Estimated by a model fitted to DFT

surrogate r2SCAN run on SiC (space group P63mc), interstitial Mn diffusion, 4H, charge 0 finished: migration enthalpy = 2.2 eV